These calculated values have been blurred a little, so none is exact.

The E_m in the (0 0 1) plane that approximate DFT (r2SCAN) assigns to interstitial Mo diffusion in BN (No. 194, hexagonal, doubly positive, unpaired electrons: 2) is about 1.7 eV.
In this work, the E_mig along [1 0 0] for Ge migration by the interstitial mechanism in HfZrO4 (Pc, ordered ferroelectric, charge +4) at the approximate DFT (r2SCAN) level is about 2.1 eV.
The approximate DFT (r2SCAN) functional places the E_m in the (0 0 1) plane for interstitial Br diffusion in TiO2 (No. 141, anatase, singly negative) at about 1.12 eV.
If you need the barrier to long-range migration in three dimensions for interstitial H diffusion in SiGe (No. 216, ordered zinc-blende, singly negative), approximate DFT (r2SCAN) gives about 1.38 eV.
Approximate hybrid DFT (HSE06) | N-vacancy-assisted migration of N-site P in BN (No. 216, zinc-blende, singly positive) | barrier to long-range migration in three dimensions | about 7.40 eV
Our approximate DFT (r2SCAN) estimate of the E_mig along [0 0 1] for interstitial Br diffusion in SnO2 (No. 136, rutile, singly negative) (remark: In r2SCAN a form with the displaced host atom further from the guest, or the host further rearranged, lies up to 0.5 eV below the lowest compact form) is about 0.02 eV.
The entry for P-vacancy-assisted migration of P-site S in InP (No. 216, zinc-blende, net charge 0) records the approximate DFT (r2SCAN) barrier to long-range migration in three dimensions as 2.60 eV.
Our approximate DFT (r2SCAN) estimate of the E_mig along [0 0 1] for interstitial Ru diffusion in HfSiO4 (No. 141, zircon-type, doubly positive) (remark: At the highest saddle the closed shell isn't the lowest electronic state; If the spin changes on the way, to 2 unpaired electrons, the barrier in r2SCAN could be as low as 1.84 eV; If the spin changes on the way, to 2 unpaired electrons, the barrier in HSE06 could be as low as 1.96 eV) is about 1.69 eV.
With exchange and correlation described by approximate DFT (r2SCAN), the E_mig along [0 0 1] for interstitial Br diffusion in SiO2 (No. 154, α-quartz, singly negative) (remark: The lowest form's or the saddle's largest moves, in the smaller cell and then in HSE06, add up to over 0.8 Å, so HSE06's value is less sure) is about 0.32 eV.
The approximate DFT (r2SCAN) prediction for the E_m in the (0 0 1) plane of interstitial vanadium diffusion in SiC (No. 186, 4H, net charge 0, unpaired electrons: 1) (remark: The lowest form's or the saddle's largest moves, in the smaller cell and then in HSE06, add up to over 0.8 Å, so HSE06's value is less sure) is about 3.41 eV.
The predicted E_m in the (0 0 1) plane for interstitial Ge diffusion in BeO (No. 186, wurtzite, net charge 0), using approximate DFT (r2SCAN), is 0.68 eV.
The entry for S migration by the vacancy mechanism in Al2O3 (R-3c, corundum, on O's site, paired with a vacancy of O, charge 0) (remark: At the highest saddle the closed shell isn't the lowest electronic state) records the approximate DFT (r2SCAN) E_m in the (0 0 1) plane as 4.84 eV.
